an ML model of the study of adsorption in HSE06 (starting from r2SCAN's structures) gives a (100)-oriented surface of Au2OsTa4 (space group #139) an adsorption energy of CO by HSE06 of -2.56 eV.
ML-r2SCAN+rVV10 predicts that a MoSi2 (110) contact to single-layer GaS has a unrelaxed work of separation of 0.58 J/m².